At the ML-r2SCAN meta-GGA level, V2FeRu6 (P-62m) shows an estimated energy band gap of 0.0 eV. According to ML-r2SCAN meta-GGA, Mg2Al3ZnCrS9 (P-1) (300 K) has a kL (no isotope scattering) of 7 W/mK.